Throughout this document, values are a machine-learned model's estimates of what the named functional would produce, not calculations or measurements. Some random noise has been added.

For the binding energy (neutral pair relative to its separate neutral parts, positive if bound) of an added Ag atom on top of the layer as a nearest neighbour of Cl occupying one Se site in single-layer WSe2, estimated HSE06 hybrid DFT yields 1.0 eV.
With estimated HSE06 hybrid DFT, the complex binding energy for neutral pair from neutral constituents (energy released on pairing) for F at an interstitial site adjacent to a substitutional Na impurity at the In site in CuAu-type In0.5Ga0.5As (alloy with ordered site occupancy) is about 1.3 eV.
Entry for Te occupying one Si site located at the Si (111)/RhSn boundary (remark: an idealized interface): estimated r2SCAN meta-GGA segregation energy = about -2.19 eV.
For the Ce (111)/ZrC (001) boundary decorated with 7.2e14 Ti atoms per square centimetre (remark: this method has passed no lab check, and failed one on pairs that react), the interfacial work of separation expected from estimated r2SCAN+rVV10 is about 2.68 J/m^2.
Estimated HSE06 hybrid DFT | the Au-Zn pair (Au_i–Zn_i) in zincblende SiGe (F-43m, ordered alloy phase) | association energy (neutral defects, > 0 is attractive) | about 1.1 eV
Property: E_bind (neutral defects, > 0 is attractive); system: a Na dopant on a Si site next to a Sr dopant on a Si site in zinc-blende Si0.5Ge0.5 (alloy in an ordered configuration); estimated HSE06 hybrid DFT value: 1.75 eV.
Estimated r2SCAN meta-GGA | an interstitial Zn atom located at the Si (100)/CuAl boundary (remark: an idealized interface) | segregation energy (final minus initial energy as the dopant leaves the semiconductor interior for the best interface site) | -2.01 eV
Based on estimated r2SCAN meta-GGA, the energy of segregation (dopant at the optimal interface site minus dopant in the semiconductor) for the RhSi/Si (110) interface with a single Mo interstitial (remark: an idealized interface) is estimated at -2.58 eV.
With estimated HSE06 hybrid DFT, the pairing energy for neutral pair from neutral constituents (positive if bound) for a B-for-Sn substitution paired with an interstitial B atom in rutile SnO$_{2}$ (P4$_{2}$/mnm) is 5.1 eV.
As for Al on In's site next to interstitial Li in zinc-blende InP (F-43m), the binding energy (positive if they attract) (between neutral defects) with estimated HSE06 hybrid DFT comes out at 0.2 eV.
We report the estimated r2SCAN meta-GGA work of separation after relaxation for Sb (0001) in contact with Sc2O3 (110) across an interface containing 5.1e14 atoms/cm² of Si (remark: not checked against measurements) as 0.42 J/m^2.
In the estimated HSE06 hybrid DFT description of the Ru–Mg complex (Ru_Al–Mg_Al) in θ-Al2O3 (C2/m, No. 12), the association energy (neutral pair from neutral constituents, energy cost of separating the pair) is 1.15 eV.
Turning to Se incorporated on the As sublattice paired with interstitial Cr in zinc-blende gallium arsenide (F-43m, #216), the estimated HSE06 hybrid DFT complex binding energy (isolated defects minus complex) for neutral defects amounts to about 0.11 eV.
